Rough figures, taken from calculations and perturbed at random.

The predicted electron barrier from the lower sheet into the upper for an In2Se3-tet/WTe2 van der Waals heterostructure, using approximate r2SCAN+rVV10 with HSE06 band edges, is about -0.03 eV.
System: a ZrS3/InSe van der Waals heterostructure; functional: approximate r2SCAN+rVV10 with HSE06 band edges; electron barrier from the lower sheet into the upper: about 0.0 eV.
Checked the approximate r2SCAN+rVV10 with HSE06 band edges electron barrier from the lower sheet into the upper for a GaS/ZrNCl van der Waals heterostructure and got 0.97 eV.
Question: For a SnS/HfS2 van der Waals heterostructure, what is the electron barrier from the lower sheet into the upper in approximate r2SCAN+rVV10 with HSE06 band edges? Answer: 1.55 eV.
In the approximate r2SCAN+rVV10 with HSE06 band edges description of a phosphorene/antimonene van der Waals heterostructure, the electron barrier from the lower sheet into the upper is about -0.10 eV.
Density functional theory with approximate r2SCAN+rVV10 with HSE06 band edges puts the electron barrier from the lower sheet into the upper for a SnSe2/MgAl2S4 van der Waals heterostructure at -2.39 eV.
